{"formula": "pseudo-hollandite TlCr5Se8", "xc": "ML-HSE06", "predicted band gap [eV]": 0.8}
{"formula": "Rh5Ga2As", "sg": "Pbam, #55", "xc": "ML-r2SCAN", "formation energy [eV/atom]": -0.5}
{"formula": "non-crystalline aluminum niobium oxide (Al0.72Nb0.28O1.78)", "xc": "ML-r2SCAN with HSE06's shift", "remark": "a learned potential made the glass; this method failed a lab check", "predicted Tauc gap [eV]": 4.4}
{"formula": "C16H16O5S", "sg": "P-1, #2", "case": "N(O) defect", "xc": "ML-HSE06", "remark": "further charges may be stable", "transition level above valence band (+1/0) [eV]": 0.4}
{"formula": "Pd2Sc2O7", "sg": "C2/m, #12", "xc": "ML-r2SCAN", "shear modulus [GPa]": 49}
{"formula": "K4SnSe4", "sg": "P-421c", "xc": "ML-r2SCAN+rVV10", "static dielectric constant": 7}
{"formula": "non-crystalline lanthanum silicon tantalum titanium oxide (La0.44Si0.4Ta0.11Ti0.05O1.835)", "xc": "an ML model of a learned potential", "density [g/cm³]": 5.0}
{"formula": "NbSeCl3", "sg": "P2/c", "case": "Se vacancy", "xc": "ML-DD-RSH-CAM", "remark": "further charges may be stable", "transition level above valence band (0/-1) [eV]": 2.1}
{"formula": "La2BaMoO6", "sg": "C2/m, #12", "xc": "ML-r2SCAN+U", "electron effective mass [m_e]": 3}
{"formula": "non-crystalline silicon aluminum yttrium oxide (Si0.49Al0.37Y0.14O1.745)", "xc": "an ML model of a learned potential", "density [g/cm³]": 2.8}
{"formula": "non-crystalline tantalum silicon yttrium oxide (Ta0.55Si0.24Y0.21O2.17)", "xc": "ML-r2SCAN", "remark": "a learned potential made the glass", "predicted gap with tail states [eV]": 3.9}
{"formula": "RuYS", "sg": "P21/c, #14", "xc": "ML-G0W0 with spin-orbit coupling", "predicted band gap [eV]": 0.4}